| formula | symmetry | system | functional | remark | result |
|---|---|---|---|---|---|
| GeNiTe | P21/c, No. 14 | - | ML-r2SCAN | without LO-TO splitting | highest zone-center phonon 254 cm-1 |
| titanium | Pm-3n, No. 223 | Au at infinite dilution | ML-r2SCAN | - | heat of solution from its element -1.51 eV |
| Sr2GaSiP | P21/m | Li on Sr's site | ML-DD-RSH-CAM | further charges may be stable | transition level above valence band (0/-1) 0.00 eV |
| NaF(100) [Fm-3m]/Nb2O5(001) [C2/c] junction | - | - | ML-r2SCAN+rVV10 | this method failed a lab check | work of separation 0.50 J/m² |
| interface between Au3Zn and InGaP2(110) | - | - | ML-r2SCAN with HSE06 band edges | this method failed a lab check | electron barrier 1.06 eV |
| Sc2Hf5Ta3C10 | R-3m | - | ML-r2SCAN | - | shear modulus 202 GPa |
| single-layer ZrSe2 supported on ZrTe2 | - | - | ML-r2SCAN+rVV10 with HSE06 band edges | this method failed a lab check | electron barrier 0.26 eV |
| rock salt-type BaO(110)–La(111) interface | - | - | ML-r2SCAN+rVV10 with HSE06 band edges | - | electron barrier -0.10 eV |
| Zn2WZrN4 | P-6m2 | - | ML-HSE06 | - | estimated band gap 0.91 eV |
| SrCaMg | I4mm, No. 107 | - | ML-r2SCAN+rVV10 | - | formation energy -0.02 eV/atom |
| amorphous Te85Ge9S6 | - | - | ML-r2SCAN+rVV10 | a learned potential made the glass | density 5.46 g/cm³ |
| Ca4SbAsBr2 | P2/m, No. 10 | - | ML-r2SCAN+rVV10 | - | formation energy -1.72 eV/atom |
| MgTa2O5 | C2 | - | ML-DD-r2SCANH with spin-orbit coupling | - | estimated band gap 1.29 eV |
| Pb4O(BO3)(VO4) | P21/c, No. 14 | - | ML-r2SCAN | - | hole mass 3.5 m_e |
| Zr4C | I4/mmm, No. 139 | - | ML-r2SCAN | - | shear modulus 53 GPa |
| antifluorite dicalcium germanide | - | temperature: 300 | ML-r2SCAN | - | mean lattice thermal conductivity with one isotope of each element at 300 K by the Boltzmann equation in r2SCAN 6.7 W/(m K) |
| monolayer MoS2 on Mo(111) | - | - | ML-r2SCAN+rVV10 | - | unrelaxed work of separation 2.12 J/m² |
| LuAl–a-ZrO2 interface | - | - | ML-r2SCAN | a learned potential made the glass; this method failed a lab check | effective work function 3.62 eV |
| BaIr4Be4 | P42/n, No. 86 | - | ML-r2SCAN | - | estimated band gap 0.00 eV |
| iron diselenide | Pnnm, No. 58 | - | ML-r2SCAN | - | electronic permittivity 17.4 |
| ZnInTlO4 | P4122, No. 91 | - | ML-r2SCAN+U | - | estimated band gap 0.76 eV |
| Cu2SnTe3(010) [Imm2] on top of CaF2(111) [Fm-3m] | - | - | ML-r2SCAN+rVV10 with HSE06 band edges | this method failed a lab check | electron barrier 4.11 eV |
| Fr4Mg3H10 | Cmce, No. 64 | - | ML-r2SCAN | without LO-TO splitting | highest zone-center phonon 1307 cm-1 |
| C4H14Na2O9S4 | Pc, No. 7 | - | ML-r2SCAN+rVV10 | - | estimated band gap 4.25 eV |
| fcc nickel | - | Ca at infinite dilution | ML-r2SCAN | - | heat of solution from its element 1.81 eV |
| SrHfO3/Ba0.5Sr0.5Zr0.25Ti0.75O3 heterojunction (substrate: Ba0.5Pb0.5TiO3(001)) | - | - | an ML model of a dielectric-dependent hybrid + spin-orbit coupling | this method failed a lab check | electron barrier from the first layer into the second -2.30 eV |
| CrCaIn | P4/nmm, No. 129 | - | ML-r2SCAN | - | plasma frequency 2.98 eV |
| Ni3SnSb | P-6m2 | (30-31) surface | ML-r2SCAN | - | surface energy 1.29 J/m2 |
| Zr3VCo12Te12Se4 | R3m, No. 160 | - | ML-HSE06 | - | estimated band gap 0.61 eV |
| MgBa4S5 | P3m1, No. 156 | at 300 K | ML-r2SCAN | - | isotopically pure lattice thermal conductivity 2.51 W/(m K) |
| amorphous Fe70B13Hf9Co8 | - | - | ML-r2SCAN | a learned potential made the glass | formation energy 0.02 eV/atom |
| ferroelectric perovskite cadmium titanate | Pna21, No. 33 | - | ML-HSE06 | - | estimated band gap 3.95 eV |